Q: What does ML-HSE06 give for amorphous Ge22As25Se53 (remark: a learned potential made the glass)?
A: The estimated bandgap without tail states is 2.08 eV.